Q: What does ML-r²SCAN+rVV10 with HSE06 band edges give for 1L SnS/RuO$_2$ (110) (remark: this method failed a lab check)?
A: The electron barrier is 1.25 eV.

Task: estimate the ML-r²SCAN+rVV10 with HSE06 band edges result for 1L WSe$_2$/Ru (0001) (remark: this method failed a lab check).
Answer: electron barrier 0.84 eV

Task: estimate the ML-r²SCAN+rVV10 with HSE06 band edges result for 1L PtS$_2$/Cu (111) (remark: this method failed a lab check).
Answer: electron barrier 1.02 eV

Task: estimate the ML-r²SCAN+rVV10 with HSE06 band edges result for monolayer InSe on CoSi2(111) (remark: this method failed a lab check).
Answer: electron barrier 0.74 eV

Q: What does ML-r²SCAN+rVV10 with HSE06 band edges give for 1L SnSe/Nb (110) (remark: this method failed a lab check)?
A: The electron barrier is 0.73 eV.

Task: estimate the ML-r²SCAN+rVV10 with HSE06 band edges result for 1L WS$_2$/Cu (110) (remark: this method failed a lab check).
Answer: electron barrier 0.56 eV

Task: estimate the ML-r²SCAN+rVV10 with HSE06 band edges result for 1L PdS$_2$/graphite (remark: this method failed a lab check).
Answer: electron barrier 0.65 eV

Q: What does ML-r²SCAN+rVV10 with HSE06 band edges give for 1L antimonene/Ir (100) (remark: this method failed a lab check)?
A: The electron barrier is 1.00 eV.

Q: What does ML-r²SCAN+rVV10 with HSE06 band edges give for 1L ZrNCl/CoSi$_2$ (111) (remark: this method failed a lab check)?
A: The electron barrier is 0.43 eV.

Task: estimate the ML-r²SCAN+rVV10 with HSE06 band edges result for monolayer GaTe on Cd(0001) (remark: this method failed a lab check).
Answer: electron barrier 0.36 eV

Q: What does ML-r²SCAN+rVV10 with HSE06 band edges give for monolayer ZrNCl on Re(10-10) (remark: this method failed a lab check)?
A: The electron barrier is 0.10 eV.

Q: What does ML-r²SCAN+rVV10 with HSE06 band edges give for 1L MoTe$_2$/Au (111) (remark: this method failed a lab check)?
A: The electron barrier is 0.62 eV.

Q: What does ML-r²SCAN+rVV10 with HSE06 band edges give for monolayer HfSe2 on IrTe2 (remark: this method failed a lab check)?
A: The electron barrier is 0.30 eV.

Task: estimate the ML-r²SCAN+rVV10 with HSE06 band edges result for 1L ZrSe$_2$/VSe$_2$ (remark: this method failed a lab check).
Answer: electron barrier 0.36 eV

Q: What does ML-r²SCAN+rVV10 with HSE06 band edges give for 1L MoSi$_2$N$_4$/As (01$\bar{1}$2) (remark: this method failed a lab check)?
A: The electron barrier is 0.78 eV.

Q: What does ML-r²SCAN+rVV10 with HSE06 band edges give for 1L WSi$_2$N$_4$/Sc (10$\bar{1}$0) (remark: this method failed a lab check)?
A: The electron barrier is 0.10 eV.